{"compound": "Y2Cu8Pd2O11", "space_group": "Pnn2, No. 34", "system": "vacant O site, optimal growth conditions for forming the defect", "method": "ML-r2SCAN with HSE06 band edges", "remark": "further charges may be stable", "formation energy with Fermi level in mid gap [eV]": 1.36}
{"compound": "molybdenum diselenide", "space_group": "R3m, No. 160", "system": "Nb on the Mo site, optimal growth conditions for forming the defect", "method": "ML-r2SCAN+rVV10 with HSE06 band edges", "remark": "further charges may be stable", "formation energy with Fermi level in mid gap [eV]": -0.45}
{"compound": "ordered In0.25Al0.75N", "space_group": "Cm, No. 8", "system": "Sr on the Al site", "method": "an ML model of the study of a defect (r2SCAN, against HSE06's band edges)", "remark": "further charges may be stable", "defect's formation energy in mid-gap, under the growth that favours it [eV]": 3.23}
{"compound": "platinum(II) sulfide", "space_group": "P42/mmc, No. 131", "system": "interstitial Cu, optimal growth conditions for forming the defect", "method": "ML-r2SCAN with HSE06 band edges", "remark": "further charges may be stable", "formation energy with Fermi level in mid gap [eV]": 1.23}
{"compound": "Li6AsS5At", "space_group": "P1", "system": "Li on At's site, in the growth that favours it most", "method": "ML-r2SCAN+rVV10 with HSE06 band edges", "remark": "further charges may be stable", "formation energy with Fermi level in mid gap [eV]": 1.52}
{"compound": "Cu2ZnSiSe2S2", "space_group": "C2", "system": "Au on Cu's site", "method": "an ML model of the study of a defect (r2SCAN, against HSE06's band edges)", "remark": "further charges may be stable", "defect's formation energy in mid-gap, under the growth that favours it [eV]": 1.06}
{"compound": "ordered Sn0.125Ge0.875Te", "space_group": "R3m, No. 160", "system": "interstitial H, optimal growth conditions for forming the defect", "method": "ML-r2SCAN+rVV10 with HSE06 band edges", "remark": "further charges may be stable", "formation energy with Fermi level in mid gap [eV]": 1.57}
{"compound": "WO3", "space_group": "P21/c", "system": "Nb on W's site", "method": "an ML model of the study of a defect (r2SCAN, against HSE06's band edges)", "remark": "further charges may be stable", "defect's formation energy in mid-gap, under the growth that favours it [eV]": 1.37}
{"compound": "Mg2Cd2TeSe3", "space_group": "C2, No. 5", "system": "As on the Te site, optimal growth conditions for forming the defect", "method": "ML-r2SCAN+rVV10 with HSE06 band edges", "remark": "further charges may be stable", "formation energy with Fermi level in mid gap [eV]": 0.95}
{"compound": "silicon", "space_group": "Cmcm, No. 63", "system": "substitutional N atom, optimal growth conditions for forming the defect", "method": "ML-r2SCAN with HSE06 band edges", "remark": "further charges may be stable", "formation energy with Fermi level in mid gap [eV]": 3.65}
{"compound": "copper gallium telluride", "space_group": "I-42d, No. 122", "system": "I on the Te site, optimal growth conditions for forming the defect", "method": "ML-r2SCAN+rVV10 with HSE06 band edges", "remark": "further charges may be stable", "formation energy with Fermi level in mid gap [eV]": 1.42}
{"compound": "GeSe", "space_group": "Pnma", "system": "Fe on Ge's site, in the growth that favours it most", "method": "ML-r2SCAN+rVV10 with HSE06 band edges", "remark": "further charges may be stable", "formation energy with Fermi level in mid gap [eV]": 1.08}
{"compound": "MgSnO3", "space_group": "R3c", "system": "interstitial O, in the growth that favours it most", "method": "ML-r2SCAN with HSE06 band edges", "remark": "further charges may be stable", "formation energy with Fermi level in mid gap [eV]": 3.54}
{"compound": "calcium selenide", "space_group": "Fm-3m, No. 225", "system": "vacant Se site, optimal growth conditions for forming the defect", "method": "ML-r2SCAN+rVV10 with HSE06 band edges", "remark": "further charges may be stable", "formation energy with Fermi level in mid gap [eV]": -0.25}
{"compound": "strontium metasilicate", "space_group": "C2/c, No. 15", "system": "interstitial Au", "method": "an ML model of the study of a defect (r2SCAN, against HSE06's band edges)", "remark": "further charges may be stable", "defect's formation energy in mid-gap, under the growth that favours it [eV]": 2.64}
{"compound": "BaHfSi3O9", "space_group": "P-6c2", "system": "P on Si's site, in the growth that favours it most", "method": "ML-r2SCAN with HSE06 band edges", "remark": "further charges may be stable", "formation energy with Fermi level in mid gap [eV]": 0.07}